formula & theory & unrelaxed work of adhesion [J m-2] \\
\hline
monolayer ZrS2/Td-MoTe2 interface & ML-r²SCAN+rVV10 & 0.27 \\
monolayer WS2/TiSe2 interface & ML-r²SCAN+rVV10 & 0.28 \\
monolayer PtSe2/V(110) interface & ML-r²SCAN+rVV10 & 3.60 \\
monolayer MoSSe (S side down)/PtTe interface & ML-r²SCAN+rVV10 & 0.34 \\
monolayer BiOBr/AuAl2(111) interface & ML-r²SCAN+rVV10 & 0.33 \\
monolayer BiOBr/Re(0001) interface & ML-r²SCAN+rVV10 & 0.57 \\
monolayer α-In2Se3 (tetrahedral In down)/Zn(0001) interface & ML-r²SCAN+rVV10 & 0.33 \\
monolayer BiOCl/CoSi2(110) interface & ML-r²SCAN+rVV10 & 0.27 \\
monolayer ZrS3/PdBi2 interface & ML-r²SCAN+rVV10 & 0.36 \\
monolayer MoS2/NbS2 interface & ML-r²SCAN+rVV10 & 0.32 \\
monolayer ZrSe2/TiS2 interface & ML-r²SCAN+rVV10 & 0.24 \\
monolayer PtS2/Ir(111) interface & ML-r²SCAN+rVV10 & 1.78 \\
monolayer WSe2/TiS2 interface & ML-r²SCAN+rVV10 & 0.31 \\
monolayer MoSSe (S side down) on TiC(100) & ML-r²SCAN+rVV10 & 0.48 \\
monolayer HfS2/Ir(100) interface & ML-r²SCAN+rVV10 & 2.03 \\
monolayer GaS/Co(0001) interface & ML-r²SCAN+rVV10 & 0.85 \\
monolayer SnS2/Td-MoTe2 interface & ML-r²SCAN+rVV10 & 0.24 \\
monolayer α-In2Se3 (octahedral In down)/NbC(100) interface & ML-r²SCAN+rVV10 & 0.87 \\
monolayer InSe/Cd(0001) interface & ML-r²SCAN+rVV10 & 0.37 \\
monolayer BiOI on W(100) & ML-r²SCAN+rVV10 & 1.19 \\
monolayer MoSSe (S side down)/In(001) interface & ML-r²SCAN+rVV10 & 0.45 \\
monolayer MoSi2N4/HfN(100) interface & ML-r²SCAN+rVV10 & 0.83 \\
monolayer MoSSe (Se side down)/ZrC(100) interface & ML-r²SCAN+rVV10 & 0.54 \\
monolayer phosphorene/Nb2CS2 interface & ML-r²SCAN+rVV10 & 0.33 \\
monolayer PdS2 on RhTe2 & ML-r²SCAN+rVV10 & 0.32 \\
monolayer ZrS2/Mo(100) interface & ML-r²SCAN+rVV10 & 3.11 \\
monolayer Bi2Se3/TaC(100) interface & ML-r²SCAN+rVV10 & 0.73 \\
monolayer BiOBr/Ir(111) interface & ML-r²SCAN+rVV10 & 0.44 \\
monolayer ZrS2/Nb(110) interface & ML-r²SCAN+rVV10 & 2.94 \\
monolayer MoS2/Ni(100) interface & ML-r²SCAN+rVV10 & 1.78 \\
monolayer BiOBr/PtTe interface & ML-r²SCAN+rVV10 & 0.24 \\
monolayer WSSe (S side down)/Hf(0001) interface & ML-r²SCAN+rVV10 & 2.71 \\